ML-r2SCAN with HSE06 band edges predicts that substitutional La on the Lu site in Lu₂BaO₄ (Pnma) (remark: further charges may be stable) has a (+/0) CTL above the VBM of 0.51 eV. ML-r2SCAN+U and PBEsol+U gives Ga₂FeO₄ (I4₁/amd) an ion-clamped dielectric constant of 4.37. ML-r2SCAN meta-GGA predicts that AgUO₅Bi(100) (Pbcm) (from the bulk band edges) has an IP of 5.57 eV. ML-r2SCAN+rVV10 predicts that a neutral Br vacancy in Ba₃RbSe₃Br (P4/mmm) (under bromine-rich conditions) has an E_form of 4.53 eV. ML-DFT-LDA gives the (10-14) surface of Sc3ON (R3c) a specific surface energy of 1.64 J/m². ML-r2SCAN meta-GGA gives Zr3Ni on amorphous ZrO2 (remark: a learned potential made the glass) an unrelaxed work of separation of 4.00 J/m². ML-r2SCAN meta-GGA predicts that the (001) surface of La2Ga3FeP2O14 (P-1) (from the bulk band edges) has an IP of 6.93 eV. ML-r2SCAN meta-GGA gives a-Co₄₅Fe₁₇Ge₁₅B₂₃ (remark: a learned potential made the glass; the modulus is about 15% above a fully relaxed glass's) a Young's modulus of 163 GPa. ML-r2SCAN meta-GGA predicts that IrOSe (C2/m) (at a temperature of 300 K) has an isotopically pure lattice thermal conductivity of 40 W m⁻¹ K⁻¹. ML-r2SCAN meta-GGA gives Co₃Nb(010) (Immm) a work function Φ of 4.54 eV. ML-r2SCAN+rVV10 predicts that non-crystalline In₃₃Ga₁₂Sb₂₇S₂₈ (remark: a learned potential made the glass) has a mass density (ρ) of 5.48 g/cm^3. ML-HSE06 hybrid DFT predicts that Al on Zr's site in ZrNBr (R-3m) (remark: further charges may be stable) has an acceptor ionization energy (0/-) of 0.36 eV. ML-r2SCAN meta-GGA gives V₃Co₂Cs₃O₁₂(112̄0) (P6₃) a specific surface energy of 0.42 J/m². ML-r2SCAN meta-GGA gives Mg₂ZnSiRh₂Au₂ (P4/mmm) an elastic shear modulus of 43.5 GPa. ML-r2SCAN+rVV10 with HSE06 band edges gives a hexagonal CdS(112̄0)/cubic SrTiO₃(110) junction, fit 2 a valence-band offset (CdS minus SrTiO₃) of 0.98 eV. ML-r2SCAN meta-GGA predicts that Al₃RhLa₂ (P6₃/mmc) has an elastic shear modulus of 44.2 GPa.